Estimates, from a fitted model

compound | ML-estimated band gap [electron-volts]
SrSbO5H3: 4.3
fluorine: 6.1
La0.7Sc0.3H3: 2.0
In2FeO4: 2.0
AlTe: 2.1
Hf2PtS6: 1.4
Cu1.95Mn0.3Zn0.7Ge0.37Si0.64Se4: 1.8
SrPSe2O: 3.5
CaBaSF: 2.9
Sn2SbGaTe5: 0.50
Lu0.4Ho1.6SO2: 4.5
Nd2Zn6Ag9I3O21: 2.6
Cr6Cl3O7F: 2.5
Ba0.6Sr1.4MnGe2O7: 3.2
Fe(SbO3)2: 1.3
TaHSe2O7: 4.3